These calculated values have been blurred a little, so none is exact

approximate HSE06 run on β-Ga2O3, nearest-neighbor pair of zirconium in place of one gallium atom and fluorine on the oxygen site finished: pair binding energy for a Fermi level at the conduction band's bottom = -0.33 eV
approximate HSE06 run on baddeleyite-type HfO2, complex of substitutional Mg on the Hf sublattice and S at an O site finished: defect-pair binding energy for Mg_Hf(-2) + S_O(+4) → Mg_Hf–S_O(+2) = 4.27 eV
approximate HSE06 run on wurtzite GaN, In_Ga-S_N pair finished: complex binding energy for total charge +1 = -0.32 eV
approximate r2SCAN run on Al2O3, mobile interstitial Co carrying total charge 0, θ-phase, unpaired electrons: 1 finished: migration barrier (along [0 1 0]) = 0.25 eV
approximate HSE06 run on 3C-SiC, N on the C sublattice paired with a vacancy left by a missing C atom at nearest-neighbour distance finished: 0/-1 level relative to the VBM = 1.9 eV
approximate HSE06 run on MgO (space group Fm-3m), Ga_Mg substitution next to an oxygen vacancy finished: fixed-charge binding energy for Ga_Mg(+1) + v_O(+1) → Ga_Mg–v_O(+2) = -0.39 eV
approximate HSE06 run on monoclinic ZrO2, La_Zr-V_O pair finished: binding energy for E_F pinned at mid-gap = 1.43 eV
approximate HSE06 run on Hf0.5Zr0.5O2 in hafnia's polar orthorhombic form, with Hf and Zr in alternate (001) planes, La substituting for Zr paired with Mg on the Hf site finished: energy gain upon La_Zr(-1) + Mg_Hf(-2) → La_Zr–Mg_Hf(-3) = -0.11 eV
approximate HSE06 run on wurtzite AlN (space group P63mc), nitrogen interstitial beside a Ga_Al substitution finished: thermodynamic charge transition level (+3/+2) from the valence band = -0.05 eV
approximate HSE06 run on α-quartz SiO2, C in place of one O atom paired with a K atom at an interstitial site (remark: C_O–K_i(+3) may not be converged; the host may rearrange around C_O–K_i(+3)) finished: reaction energy gain for C_O(+2) + K_i(+1) → C_O–K_i(+3) = -1.48 eV